{"formula": "Pt", "sg": "Fm-3m", "case": "dilute Pd solute", "xc": "ML-DFT (r2SCAN)", "solution energy relative to the elemental solute [eV]": -0.2}